Machine-learning estimates for possibly hypothetical materials (not simulated directly).

ML-HSE06 on a learned potential's paths run on Ag2CdGeO4 in Pmn2_1, Cd vacancy hopping, ion charge: 2, path: the easiest finished: activation barrier for hopping = 0.61 eV
ML-HSE run on Mg2AlV3O11 in P-1 finished: estimated energy band gap = 4.41 eV
ML-r²SCAN run on LuZn11PtAu2 in Pm-3m finished: K_0 = 113 GPa
ML-r²SCAN run on CaLaCu4 in C2/m finished: ħω_p (r²SCAN) = 4.03 eV
ML-r²SCAN run on CaBiO2Br in Cmcm (remark: without LO-TO splitting) finished: maximum zone-center phonon frequency (no LO-TO splitting) = 564 cm^-1
an ML model of a dielectric-dependent hybrid + SOC run on LaSc0.25Al0.75O3/BaSnO3 heterojunction grown on AgTaO3(001) (remark: this method failed a lab check) finished: hole barrier from LaAl0.75Sc0.25O3 into BaSnO3 = 0.69 eV
ML-r2SCAN+rVV10 run on BaCa2O3 in P-3m1 (remark: without LO-TO splitting) finished: maximum zone-center phonon frequency (no LO-TO splitting) = 499 cm^-1
ML-r²SCAN run on Sb52As25Ge15Si8 glass (remark: a learned potential made the glass) finished: total dielectric constant (electronic + ionic) = 28.3
ML-r2SCAN+D3 run on S61Ge28Si11 glass (remark: a learned potential made the glass) finished: ΔE_form = -0.38 eV per atom
ML-r²SCAN run on CrCo3Ir in P2_1/m finished: ħω_p = 3.43 eV
ML-r2SCAN+rVV10 with HSE06 band edges run on Ca3Ti2O7(100)/HfGeTe4(010) heterojunction finished: hole barrier from Ca3Ti2O7 into HfGeTe4 = -1.50 eV
ML-r2SCAN+rVV10 run on Y4Co2TeCS4 in C2/m finished: estimated energy band gap = 0.00 eV
ML-r²SCAN run on antiperovskite Sc3TlC (100) finished: electron work function = 3.27 eV
ML-r2SCAN+U run on BaZnSi4O10 in P4/ncc (remark: without LO-TO splitting) finished: maximum zone-center phonon frequency (no LO-TO splitting) = 1225 cm^-1
ML-HSE run on Ca3Mg2O2P2 in R-3m (remark: without LO-TO splitting) finished: maximum zone-center phonon frequency (no LO-TO splitting) = 520 cm^-1
ML-r2SCAN with HSE06 band edges run on CaAu5 on Si(001), with segregated B (remark: this method failed a lab check) finished: Schottky barrier Φ_n = 0.55 eV